Machine-learning estimates, not calculations

Q: What does surrogate r²SCAN+rVV10 give for P6222 NbGe2(0001) on R-3m PtCoO2(0001)?
A: The work of separation (WoS) is 5.66 J/m2.

Q: What does surrogate r²SCAN+rVV10 give for the trigonal SrMg2N2(0001)/rhombohedral RbErO2(0001) interface?
A: The work of separation (WoS) is 0.22 J/m2.

Task: estimate the surrogate r²SCAN+rVV10 result for the tetragonal Ca4As2O(001)/rhombohedral CrBr3(0001) interface.
Answer: work of separation (WoS) 0.35 J/m2

Q: What does surrogate r²SCAN+rVV10 give for the β′-TaRu(110)/hexagonal SrPd5(0001) interface?
A: The work of separation (WoS) is 4.94 J/m2.

Q: What does surrogate r²SCAN+rVV10 give for the cubic RuAl(110)/orthorhombic Ba2ZnBi2(011) interface (remark: this method failed a lab check: work of separation)?
A: The work of separation (WoS) is 1.88 J/m2.

Q: What does surrogate r²SCAN+rVV10 give for R32 Ni3Se2(01-12) on P42/mnm TiO2(110) (remark: this method failed a lab check: work of separation)?
A: The work of separation (WoS) is 0.32 J/m2.

Task: estimate the surrogate r²SCAN+rVV10 result for I4mm Pb2ZrTiO6(100) [perovskite (110)] on Pnma CaSnO3(001).
Answer: work of separation (WoS) 3.05 J/m2

Q: What does surrogate r²SCAN+rVV10 give for the cubic LaPb3(111)/tetragonal Ba2PbO4(112) interface (remark: this method failed a lab check: work of separation)?
A: The work of separation (WoS) is 1.94 J/m2.

Task: estimate the surrogate r²SCAN+rVV10 result for Pm-3n Nb3Au(100) on P63/mmc C(0001).
Answer: work of separation (WoS) 0.99 J/m2

Q: What does surrogate r²SCAN+rVV10 give for Fm-3m Th(100) on P42/mnm RuO2(101)?
A: The work of separation (WoS) is 5.52 J/m2.

Task: estimate the surrogate r²SCAN+rVV10 result for the marcasite-type NiSb2(010)/C15 YPt2(110) interface.
Answer: work of separation (WoS) 2.38 J/m2

Task: estimate the surrogate r²SCAN+rVV10 result for the B2 ErMg(111)/hexagonal La10Si8O3(10-10) interface.
Answer: work of separation (WoS) 1.99 J/m2

Q: What does surrogate r²SCAN+rVV10 give for the cubic LaPb3(110)/cubic TmAu(110) interface?
A: The work of separation (WoS) is 1.86 J/m2.

Task: estimate the surrogate r²SCAN+rVV10 result for the Na(110)/SrVO3(110) interface (remark: this method has passed no lab check, and failed one on pairs that react).
Answer: interfacial cleavage energy 0.93 J/m2

Task: estimate the surrogate r²SCAN+rVV10 result for the cubic HoTl(111)/fcc Pd(100) interface.
Answer: work of separation (WoS) 3.94 J/m2

Task: estimate the surrogate r²SCAN+rVV10 result for the orthorhombic TiSi(110)/WC-type ZrTe(10-11) interface.
Answer: work of separation (WoS) 2.53 J/m2

Task: estimate the surrogate r²SCAN+rVV10 result for Fd-3m LaNi2(111) on Pnma Fe3C(010).
Answer: work of separation (WoS) 2.9 J/m2

Q: What does surrogate r²SCAN+rVV10 give for the orthorhombic VB(010)/orthorhombic PdSe2(001) interface (remark: this method failed a lab check: work of separation)?
A: The work of separation (WoS) is 2.99 J/m2.

Q: What does surrogate r²SCAN+rVV10 give for Pbcn MgNb2O6(100) on Fd-3m ZnFe2O4(111)?
A: The work of separation (WoS) is 0.91 J/m2.

Task: estimate the surrogate r²SCAN+rVV10 result for the orthorhombic CaSc2O4(001)/rhombohedral NaScO2(10-14) interface.
Answer: work of separation (WoS) 1.3 J/m2

Task: estimate the surrogate r²SCAN+rVV10 result for the hexagonal Pt2B(0001)/fcc Au(110) interface.
Answer: work of separation (WoS) 2.92 J/m2

Q: What does surrogate r²SCAN+rVV10 give for the hexagonal Be(10-10)/rhombohedral BaSiF6(10-10) interface (remark: this method failed a lab check: work of separation)?
A: The work of separation (WoS) is 0.37 J/m2.

Q: What does surrogate r²SCAN+rVV10 give for the Cu(001)/IrO2(110) interface (remark: this method has passed no lab check, and failed one on pairs that react)?
A: The interfacial cleavage energy is 2.47 J/m2.

Q: What does surrogate r²SCAN+rVV10 give for the tetragonal WSi2(001)/orthorhombic Ca3VN3(100) interface (remark: this method failed a lab check: work of separation)?
A: The work of separation (WoS) is 1.31 J/m2.